Rough figures, taken from calculations and perturbed at random

HfO₂ (space group #29), aluminum substituting for hafnium next to zirconium substituting for hafnium; approximate HSE06 hybrid DFT; association energy (> 0 is attractive) for neutral defects 0.03 eV